CaGa2O4 (monocalcium gallate) (space group Ama2, #40) by ML-r2SCAN meta-GGA (remark: without LO-TO splitting) => highest zone-center phonon 786 cm-1
Mg3P2O8 (space group Cmce, #64) by ML-r2SCAN+U (remark: without LO-TO splitting) => highest zone-center phonon 1155 cm-1
BaMgPdF6 (space group C2/c) by ML-r2SCAN+U (remark: without LO-TO splitting) => highest zone-center phonon 516 cm-1
AlGaAg2S4 (space group P21, #4) by ML-r2SCAN+rVV10 (remark: without LO-TO splitting) => highest zone-center phonon 453 cm-1
Ni2Ge3O8 (space group C2/m, #12) by ML-r2SCAN+U (remark: without LO-TO splitting) => highest zone-center phonon 747 cm-1
Na2FeO3 (space group P-1, #2) by ML-r2SCAN+U (remark: without LO-TO splitting) => highest zone-center phonon 669 cm-1
Sr2Ca3Fe3Ir4O22 (space group P-31c, #163) by ML-r2SCAN meta-GGA (remark: without LO-TO splitting) => highest zone-center phonon 746 cm-1
RaSrZr2O6 (space group P4/mmm, #123) by ML-r2SCANh (remark: without LO-TO splitting) => highest zone-center phonon 750 cm-1
FeTi6NbO16 (space group C2/m) by ML-r2SCAN meta-GGA (remark: without LO-TO splitting) => highest zone-center phonon 828 cm-1
AgZn6AlTe2S6 (space group Pmn21, #31) by ML-r2SCAN meta-GGA (remark: without LO-TO splitting) => highest zone-center phonon 418 cm-1
Mg2CuIrO6 (space group R3, #146) by ML-r2SCAN meta-GGA (remark: without LO-TO splitting) => highest zone-center phonon 681 cm-1
Sc(OH)3 (scandium trihydroxide) (space group R-3, #148) by ML-r2SCANh (remark: without LO-TO splitting) => highest zone-center phonon 3621 cm-1
K6TiF12 (space group R-3, #148) by ML-r2SCAN meta-GGA (remark: without LO-TO splitting) => highest zone-center phonon 584 cm-1
SeMoO4 (space group I41md) by ML-r2SCAN+U (remark: without LO-TO splitting) => highest zone-center phonon 878 cm-1
C7H10O6 (space group P21) by ML-r2SCAN+rVV10 (remark: without LO-TO splitting) => highest zone-center phonon 3317 cm-1
Tm7YO12 (space group P-4m2) by ML-r2SCAN meta-GGA (remark: without LO-TO splitting) => highest zone-center phonon 612 cm-1
AgCuHgSiS4 (space group I-4) by ML-r2SCAN meta-GGA (remark: without LO-TO splitting) => highest zone-center phonon 497 cm-1
Al3CrO6 (space group R3, #146) by ML-r2SCAN meta-GGA (remark: without LO-TO splitting) => highest zone-center phonon 744 cm-1
Ba7SrAl16Te32 (space group P3221, #154) by ML-r2SCAN+rVV10 (remark: without LO-TO splitting) => highest zone-center phonon 384 cm-1
SrCaAs2O7 (space group P-1, #2) by ML-r2SCAN meta-GGA (remark: without LO-TO splitting) => highest zone-center phonon 908 cm-1
La2LuV3O12 (space group C2/c, #15) by ML-r2SCAN meta-GGA (remark: without LO-TO splitting) => highest zone-center phonon 911 cm-1
MgTa2O6 (magnesium ditantalate) (space group P21/c, #14) by ML-r2SCAN meta-GGA (remark: without LO-TO splitting) => highest zone-center phonon 905 cm-1
Sc2TiO5 (space group Cmc21) by ML-HSEsol (remark: without LO-TO splitting) => highest zone-center phonon 785 cm-1
Zn7CoSe8 (space group F-43m) by ML-r2SCAN meta-GGA (remark: without LO-TO splitting) => highest zone-center phonon 235 cm-1